Crystal  Symmetry  Method  Total (electronic + ionic) dielectric constant
Na<sub>2</sub>Mo<sub>3</sub>Te<sub>3</sub>O<sub>16</sub>  C2, no. 5  ML-r2SCAN meta-GGA  18.8
GaTaO<sub>4</sub>  Cmmm, no. 65  ML-r2SCAN+U, with HSE06's ε∞  44.3
Y<sub>5</sub>Ge<sub>4</sub>Se<sub>14</sub>  P1, no. 1  ML-r2SCAN meta-GGA  17.2
NaInS<sub>2</sub>  Pna2<sub>1</sub>, no. 33  ML-r2SCAN meta-GGA  6.9
La<sub>3</sub>MnGaO<sub>7</sub>  Fmm2, no. 42  ML-r2SCAN and HSE06  26.0
In<sub>6</sub>HfO<sub>11</sub>  Cmc2<sub>1</sub>, no. 36  ML-PBE0  17.3
Er<sub>3</sub>O<sub>4</sub>Cl  R-3, no. 148  ML-r2SCAN meta-GGA  11.7
Li<sub>2</sub>Hf<sub>4</sub>O<sub>9</sub>  C2/m, no. 12  ML-HSE06 hybrid DFT  14.5